{"formula": "Ge/In0.5625Ga0.4375As heterojunction, (001) orientation, at the in-plane lattice constant of Si0.21875Ge0.78125", "xc": "ML-HSE06 + spin-orbit coupling", "remark": "this method failed a lab check", "electron barrier from the first layer into the second [eV]": -0.41}
{"formula": "Zn0.375Cd0.625S0.1875Se0.8125/In0.25Al0.75As0.75Sb0.25 heterojunction, (001) orientation, at the in-plane lattice constant of In0.375Ga0.625As", "xc": "ML-HSE06 + spin-orbit coupling", "remark": "this method failed a lab check", "electron barrier from the first layer into the second [eV]": 0.88}
{"formula": "Si0.125Ge0.875/Si0.21875Ge0.78125 on Si(110)", "xc": "ML-HSE06 + spin-orbit coupling", "remark": "this method failed a lab check", "electron barrier from the first layer into the second [eV]": -0.01}
{"formula": "Hg0.25Cd0.75Se0.0625Te0.9375/Cd0.8125Mg0.1875Se0.25Te0.75 heterojunction, (001) orientation, at the in-plane lattice constant of Cd0.4375Mg0.5625Te", "xc": "ML-HSE06 + spin-orbit coupling", "remark": "this method failed a lab check", "electron barrier from the first layer into the second [eV]": 0.35}
{"formula": "GaP/AlAs heterojunction, (001) orientation, at the in-plane lattice constant of Al0.625Ga0.375P", "xc": "ML-HSE06 + spin-orbit coupling", "remark": "this method failed a lab check", "electron barrier from the first layer into the second [eV]": -0.48}
{"formula": "In0.8125Ga0.1875As/In0.3125Ga0.6875As on GaAs0.25Sb0.75(001)", "xc": "ML-HSE06 + spin-orbit coupling", "remark": "this method failed a lab check", "electron barrier from the first layer into the second [eV]": 0.11}
{"formula": "In0.8125Al0.1875As/In0.625Al0.375P0.5Sb0.5 heterojunction, (001) orientation, at the in-plane lattice constant of InP", "xc": "ML-HSE06 + spin-orbit coupling", "remark": "this method failed a lab check", "electron barrier from the first layer into the second [eV]": 0.76}
{"formula": "In0.5625Ga0.4375As/Al0.125Ga0.875Sb heterojunction, (001) orientation, at the in-plane lattice constant of GaSb", "xc": "ML-HSE06 + spin-orbit coupling", "remark": "this method failed a lab check", "electron barrier from the first layer into the second [eV]": 0.91}
{"formula": "In0.0625Al0.9375As0.8125P0.1875/In0.4375Ga0.5625As0.1875P0.8125 heterojunction, (001) orientation, at the in-plane lattice constant of AlAs0.5P0.5", "xc": "ML-HSE06 + spin-orbit coupling", "remark": "this method failed a lab check", "electron barrier from the first layer into the second [eV]": 0.17}
{"formula": "Si0.875Sn0.125/Si0.21875Ge0.75Sn0.03125 heterojunction, (001) orientation, at the in-plane lattice constant of Si0.25Ge0.75", "xc": "ML-HSE06 + spin-orbit coupling", "remark": "this method failed a lab check", "electron barrier from the first layer into the second [eV]": 0.44}
{"formula": "In0.1875Ga0.8125As0.6875Sb0.3125/Al0.875Ga0.125As0.9375Sb0.0625 heterojunction, (001) orientation, at the in-plane lattice constant of GaP0.125Sb0.875", "xc": "ML-HSE06 + spin-orbit coupling", "remark": "this method failed a lab check", "electron barrier from the first layer into the second [eV]": 0.52}
{"formula": "In0.6875Ga0.3125As/In0.1875Al0.6875Ga0.125As heterojunction, (110) orientation, at the in-plane lattice constant of InP", "xc": "ML-HSE06 + spin-orbit coupling", "remark": "this method failed a lab check", "electron barrier from the first layer into the second [eV]": 0.75}
{"formula": "GaAs0.5P0.5/In0.125Al0.625Ga0.25As on GaAs(110)", "xc": "ML-HSE06 + spin-orbit coupling", "remark": "this method failed a lab check", "electron barrier from the first layer into the second [eV]": 0.06}
{"formula": "Hg0.25Cd0.75S0.8125Se0.1875/Cd0.3125Mg0.6875Se0.5Te0.5 on InP(001)", "xc": "ML-HSE06 + spin-orbit coupling", "remark": "this method failed a lab check", "electron barrier from the first layer into the second [eV]": 1.29}
{"formula": "In0.6875Al0.3125Sb/In0.5625Al0.375Ga0.0625Sb heterojunction, (001) orientation, at the in-plane lattice constant of In0.5Al0.5As0.25Sb0.75", "xc": "ML-HSE06 + spin-orbit coupling", "remark": "this method failed a lab check", "electron barrier from the first layer into the second [eV]": 0.05}
{"formula": "In0.5Ga0.5Sb/Zn0.125Mg0.875S0.9375Te0.0625 on InP(001)", "xc": "ML-HSE06 + spin-orbit coupling", "remark": "this method failed a lab check", "electron barrier from the first layer into the second [eV]": 0.44}